Estimates, from a fitted model

For each compound: ML-estimated bandgap [electron-volts]; ML-estimated thermal conductivity λ [W/(m K)]; ML-estimated static dielectric constant; ML-estimated melting point T_m [K]; ML-estimated formation energy [eV/at.]
BiCrH6: 2.00, 2.42, 14.5, 494, 0.18
Rb2NaYI6: 3.70, 0.50, 7.0, 883, -1.66
In2La3Se7I: 1.76, 0.61, 19.6, 1449, -1.60
Tl5Mn4NO17: 1.98, 1.92, 25.6, 1206, -1.32
Si0.7Ge0.3O2: 7.32, 5.2, 5.0, 1377, -2.80
Na0.95Ag0.05I (Fm-3m): 5.16, 0.99, 7.1, 835, -1.43
FeHgCl4: 3.06, 0.89, 6.9, 646, -0.96
MnBiPSe5: 1.29, 1.53, 18.8, 967, -0.38
Cs0.95Na0.05I: 5.91, 0.75, 6.6, 860, -1.79
CeBaRb2Sb3Se8: 1.14, 0.453, 23.9, 1035, -1.12
Cd2MnPt0.01O2.99 (P-3m1): 2.25, 4.60, 18.4, 1613, -1.59
Li3NbSe4: 2.66, 2.25, 5.6, 917, -1.12
Rb2BaP2Te11: 1.29, 0.471, 13.1, 803, -0.52
NdBe1.2Zn1.8P3: 0.65, 3.33, 20.6, 1583, -0.75
Ga1.96Cu0.04S2.95: 2.79, 2.92, 9.6, 1390, -1.02
Sb2SiPbSe6: 1.21, 0.53, 47.3, 904, -0.37